Properties predicted by machine learning for possibly hypothetical materials (not simulated directly):

CaSn2Te3 in P-3m1, (0001) face, from the bulk band edges by ML-r2SCAN+rVV10 => ionization energy 3.95 eV
La3Zn3Hf2SbO14 in P321, (10-10) surface, from the bulk band edges by ML-HSE06 => ionization energy 7.15 eV
La3CuBiSe8 in P-1, (111) surface, from the bulk band edges by ML-HSE06 => ionization energy 5.40 eV
CdZn3S4 in I-42m, (001) surface, from the bulk band edges by ML-r2SCAN => ionization energy 5.89 eV
SnGeO3 in Pc, (10-1) face, from the bulk band edges by ML-HSE06 => ionization energy 5.97 eV
Y2LaN3 in P-3m1, (10-12) face, from the bulk band edges by ML-HSE06 => ionization energy 3.50 eV
BeCoSbS2 in Pca21, (010) face, from the bulk band edges by ML-r2SCAN+rVV10 => ionization energy 5.36 eV
Cs2NaCr(CAs)6 in P21/c, (001) face, from the bulk band edges by ML-HSE06 => ionization energy 4.24 eV
Y2UO6 in P212121, (010) face, from the bulk band edges by ML-r2SCAN => ionization energy 6.67 eV
BaIn2Se4 in Cccm, (001) face, from the bulk band edges by ML-r2SCAN+rVV10 => ionization energy 4.45 eV
La2V2O7(O2) in C2/c, (11-1) face, from the bulk band edges by ML-r2SCAN => ionization energy 6.81 eV
Ag2ZrTe3 in C2/m, (100) face, from the bulk band edges by ML-r2SCAN => ionization energy 4.80 eV
K3AuO2 in P41212, (001) surface, from the bulk band edges by ML-HSE06 => ionization energy 2.95 eV
Sr2V2AsPO12 in P1, (011) face, from the bulk band edges by ML-r2SCAN => ionization energy 7.39 eV
SiSe2 in P21/c, (001) surface, from the bulk band edges by ML-HSE06 => ionization energy 6.52 eV
Sc2W5O13 in P-1, (001) face, from the bulk band edges by ML-r2SCAN+rVV10 => ionization energy 4.29 eV
Rb3KNp2Te6 in C2/m, (20-1) face, from the bulk band edges by ML-r2SCAN+rVV10 => ionization energy 3.76 eV
Ag2CuTaTe4 in P-42m, (001) face, from the bulk band edges by ML-r2SCAN+rVV10 => ionization energy 4.34 eV
CdNb2O6 in P42/mnm, (110) face, from the bulk band edges by ML-HSE06 => ionization energy 8.16 eV
AgZnAlO3 in P21, (001) surface, from the bulk band edges by ML-r2SCAN => ionization energy 5.98 eV
Ba3MgPtO6 in R-3c, (11-20) face, from the bulk band edges by ML-HSE06 => ionization energy 3.63 eV
NbO(PO4) in C2/c, (110) face, from the bulk band edges by ML-r2SCAN => ionization energy 9.87 eV
CsHB2P2O9 in P21/c, (011) face, from the bulk band edges by ML-HSE06 => ionization energy 8.65 eV
AlScO3 in P63/mmc, (10-11) face, from the bulk band edges by ML-HSE06 => ionization energy 6.21 eV
Sr2PbTi4SnO12 in Pmm2, (001) face, from the bulk band edges by ML-r2SCAN => ionization energy 4.67 eV
NaPd6F13 in P-1, (10-4) face, from the bulk band edges by ML-HSE06 => ionization energy 7.32 eV
MgFeVO4 in P41, (100) face, from the bulk band edges by ML-r2SCAN => ionization energy 4.54 eV
Zn12Mo4W2O27 in P21, (10-1) face, from the bulk band edges by ML-HSE06 => ionization energy 5.59 eV
Pb2AlPaO6 in R3, (11-20) surface, from the bulk band edges by ML-r2SCAN => ionization energy 6.07 eV
SiSe3 in Cmce, (221) face, from the bulk band edges by ML-r2SCAN+rVV10 => ionization energy 5.68 eV
CuNaVO4 in Cmcm, (010) surface, from the bulk band edges by ML-r2SCAN => ionization energy 6.92 eV